ML-r2SCAN+rVV10 with HSE06 band edges gives ML GaTe/Hf (0001) (remark: this method failed a lab check) an electron barrier of 0.73 eV.
ML-r2SCAN+rVV10 with HSE06 band edges gives ML Bi2Te3/ZrSiS (remark: this method failed a lab check) an electron barrier of -0.26 eV.
ML-r2SCAN+rVV10 with HSE06 band edges predicts that ML PdSe2/Cu (110) (remark: this method failed a lab check) has an electron barrier of 0.87 eV.
ML-r2SCAN+rVV10 with HSE06 band edges predicts that monolayer PdSe2 on NbS2 (remark: this method failed a lab check) has an electron barrier of 1.81 eV.
ML-r2SCAN+rVV10 with HSE06 band edges predicts that ML WS2/HfN (100) (remark: this method failed a lab check) has an electron barrier of 0.29 eV.
ML-r2SCAN+rVV10 with HSE06 band edges gives ML WSSe (S side down)/TiN (100) (remark: this method failed a lab check) an electron barrier of 0.13 eV.
ML-r2SCAN+rVV10 with HSE06 band edges gives monolayer SnSe on As(0001) (remark: this method failed a lab check) an electron barrier of 1.03 eV.
ML-r2SCAN+rVV10 with HSE06 band edges gives ML WSi2N4/HfN (100) (remark: this method failed a lab check) an electron barrier of -0.02 eV.